Machine-learning estimates:

tetragonal intermetallic V2WCo9 (No. 123) was studied in ML-r2SCAN meta-GGA, where its α_s (opaque sample) equals 34 %.
Within ML-r2SCAN+U, rhombohedral barium manganese molybdenum oxide (BaMnMo2O8) (No. 148) (absolute temperature 300 K) is found to have an isochoric heat capacity per unit volume of 2.1 MJ/(m³ K).
trigonal potassium lanthanum calcium chloride (KLaCaCl6) (No. 163) was studied in ML-r2SCAN+rVV10 shifted to the HSE06 gap, where its theoretical maximum power conversion efficiency of a 0.5 μm thick solar cell from direct absorption equals 0 %.
Within ML-r2SCAN+rVV10, orthorhombic zinc fluoride (ZnF2) (No. 72) (absolute temperature 300 K) is found to have an isochoric heat capacity per unit volume of 2.8 MJ/(m³ K).
Germanium-site iron (Fe_Ge) in tetragonal MgBeGe2P4 (No. 84) (under the most favorable growth conditions for the defect) was studied in ML-r2SCAN with HSE06 band edges (remark: further charges may be stable), where its ΔE_f(q = -1) with the Fermi energy at the VBM equals 2.7 eV.
Within ML-r2SCAN+U, orthorhombic GeSO4 (No. 62) (absolute temperature 300 K) is found to have a median v_g (heat carriers) of 2.1 km s⁻¹.
Within ML-r2SCAN + spin-orbit coupling, Si11H9N3O (P-1) is found to have a r2SCAN+SOC band gap of 2.1 eV.
Within ML-r2SCAN meta-GGA, monoclinic intermetallic Ca4Y2Ag9Au9 (No. 8) is found to have an absorption cross section per unit volume of a small sphere in water from 700 to 1350 nm of 4.5 μm²/μm³.
tetragonal dysprosium molybdenum oxide (Dy2Mo2O7) (No. 88) was studied in ML-r2SCAN+U (remark: 4f moments left out), where its max. atomic moment equals 1.2 μB.
tetragonal ordered Y3Ga0.25Al1.75 (No. 140) was studied in ML-r2SCAN meta-GGA, where its absorptive part of the interband relative permittivity at 0.5 eV equals 58.
Within ML-r2SCAN meta-GGA, rhombohedral Zn2ScSb3Se8 (No. 166) (absolute temperature 300 K) is found to have a frequency at 50% cumulative lattice thermal conductivity of 28 cm-1.
FeSi6Ru3W6 (R-3) was studied in ML-r2SCAN meta-GGA, where its absorptive part of the interband relative permittivity at 1.5 eV equals 31.